Crystal & Symmetry & Case & Functional & Remark & Result \\
\hline
glassy Ga₀.₃₄In₀.₂₇Ge₀.₂₂Zn₀.₁₇O₁.₅₃ & - & - & ML-r2SCAN+rVV10 & a learned potential made the glass & density 5.56 g/cc \\
CsLiZrTe3 & C2221 & - & ML-G0W0 with spin-orbit coupling & - & estimated bandgap energy 1.28 eV \\
Cu12Pt7Al & R-3 & - & ML-DFT (r2SCAN) & - & estimated bandgap energy 0.00 eV \\
Sr(ClO₃)₂·H₂O & C2/c & - & ML-DFT (r2SCAN) & without LO-TO splitting & highest optical phonon frequency at Γ 3706 cm^-1 \\
glassy Ge₀.₀₄As₀.₃₇Te₀.₅₉ & - & - & an ML model of a learned potential & - & density 5.38 g/cc \\
monoclinic Ba₃As₁₄(001) on t-ZrO₂(001) & - & - & ML-r2SCAN+rVV10 & this method failed a lab check & interface separation energy 0.43 J m-2 \\
BiTlLiK & Immm & - & ML-DFT (r2SCAN) & - & hole mass 0.248 mₑ \\
melt-quenched amorphous Fe₀.₇₁Zr₀.₁₉P₀.₁ & - & - & ML-DFT (r2SCAN) & a learned potential made the glass; the modulus is about 15% above a fully relaxed glass's & Young's modulus E 127 GPa \\
hexagonal Ru(0001)/monoclinic Bi₂O₃(10-1) & - & - & ML-r2SCAN+rVV10 with HSE06 band edges & this method failed a lab check & barrier height Φ_Bn 1.15 eV \\
C₁₀H₁₇NO₃ & P2₁ & - & ML-r2SCAN+U+rVV10 & - & electron band mass 7.0 mₑ \\
SrZr0.5Ti0.5O3/KTa0.5Nb0.5O3 on KNb0.25Sb0.75O3(001) & - & - & an ML model of a dielectric-dependent hybrid + spin-orbit coupling & this method failed a lab check & hole barrier from SrZr₀.₅Ti₀.₅O₃ into KTa₀.₅Nb₀.₅O₃ -0.07 eV \\
CaAlO₄B(1 1 0) surface & Pccn & from the bulk band edges & ML-hybrid DFT (HSE06) & - & E_vac − E_VBM 7.68 eV \\
KNbO₃/SrₓPb₁₋ₓTiO₃ (x = 0.5) heterojunction grown on LaGa₀.₂₅In₀.₇₅O₃(001) & - & - & an ML model of a dielectric-dependent hybrid + spin-orbit coupling & this method failed a lab check & hole barrier from KNbO₃ into Sr₀.₅Pb₀.₅TiO₃ -0.61 eV \\
monolayer GaS on an Ag(100) electrode & - & - & ML-r2SCAN+rVV10 with HSE06 band edges & this method failed a lab check & barrier height Φ_Bn 0.45 eV \\
IrInVSrCsS₇ & P-1 & - & ML-r2SCAN+rVV10 & - & electron band mass 6.5 mₑ \\
glassy silicon-nitrogen-hydrogen (24 at.% Si, 39 at.% N and 37 at.% H, ρ = 2.112 g/cm³) & - & - & ML-DFT (r2SCAN) & a learned potential made the glass & total dielectric constant (electronic + ionic) 5.38 \\